A fitted model's guesses:

When ScGa/InP (001) is calculated with ML-r2SCAN with HSE06 band edges (remark: this method failed a lab check), the electron barrier is 0.16 eV.
We ran ML-r2SCAN+rVV10 on cubic TiC (100) on orthorhombic Bi2TeO6 (010) (remark: this method failed a lab check) and found that its work of separation is 1.82 J/m².
When Ta2Ni/Ge (111) is calculated with ML-r2SCAN, the interface energy is 0.62 J/m².
When the cubic ZrC (100)/SiO2 (001) (I-42d) interface is calculated with ML-r2SCAN+rVV10 with HSE06 band edges (remark: this method failed a lab check), the electron barrier is 3.68 eV.
We ran ML-r2SCAN and r2SCAN+rVV10 on As2LaLi3 in Pbcn and found that its static permittivity is 23.2.
We ran ML-r2SCAN on O5PdRaSb2 in P4/mbm (remark: without LO-TO splitting) and found that its top optical phonon is 704 cm⁻¹.
We ran ML-r2SCAN on AgCaPdZn in R3m and found that its energy of formation is -0.43 eV per atom.
When N3NbZr in P21/c is calculated with ML-HSE06, the predicted band gap is 1.75 eV.
We ran ML-r2SCAN+rVV10 on C5H11N3S in P21/c and found that its hole mass is 7.0 m_e.
When the (112) surface of CaZnS2 in P-4m2 is calculated with an ML model of the study of adsorption in HSE06 (starting from r2SCAN+rVV10's structures), the adsorption energy of CO by HSE06 is -0.36 eV.
We ran ML-r2SCAN with HSE06 band edges on a Sn-for-In substitution in BCu2InSe4 in I-4 (remark: further charges may be stable) and found that its transition level above valence band (+1/0) is 1.19 eV.
We ran ML-r2SCAN+rVV10 on amorphous Ge19Se47S34 (remark: a learned potential made the glass) and found that its Young's modulus is 11.8 GPa.
When Ge2La2S5Se3Th in P-1 is calculated with ML-r2SCAN (remark: without LO-TO splitting), the top optical phonon is 384 cm⁻¹.
We ran ML-r2SCAN+rVV10 with HSE06 band edges on the fcc Pd (100)/orthorhombic Sb2S3 (100) interface (remark: this method failed a lab check) and found that its electron barrier is 0.93 eV.
When the interface between MoW and a-HfO2, with 4.5 O/nm² at the interface is calculated with ML-r2SCAN (remark: a learned potential made the glass), the unrelaxed work of separation is 3.14 J/m².
We ran ML-HSE06 on a Cr-for-In substitution in indium oxide in R-3c (remark: further charges may be stable) and found that its transition level above valence band (0/-1) is 3.25 eV.
We ran ML-GW (G0W0@r2SCAN) on ordered Zr0.75Ti0.25O2 in P21/c and found that its predicted band gap is 5.03 eV.
When IrLa8Pt5 in Pmm2 is calculated with ML-r2SCAN, the plasma frequency is 2.66 eV.
We ran ML-r2SCAN on Ca3Ti3CrO11 in P4332 and found that its mean lattice thermal conductivity with one isotope of each element at 300 K by the Boltzmann equation in r2SCAN is 3.5 W/(m K).
When BaAlP in P2/m is calculated with ML-PBEsol+SOC, the resistivity at 300 K is 73 μΩ cm.
We ran ML-r2SCAN+rVV10 with HSE06 band edges on the AuIn2 (111)–ML phosphorene interface (remark: this method failed a lab check) and found that its electron barrier is 0.37 eV.
When NaBa2AcSe4 in P2/m is calculated with ML-r2SCAN+rVV10, the hole mass is 1.25 m_e.
We ran ML-r2SCAN with HSE06 band edges on TiZn3/GaN (0001) (remark: this method failed a lab check) and found that its electron barrier is 0.38 eV.
When ordered BaTa2Se1.5S2.5 in Pmc21 is calculated with ML-r2SCAN+rVV10, the energy of formation is -1.55 eV per atom.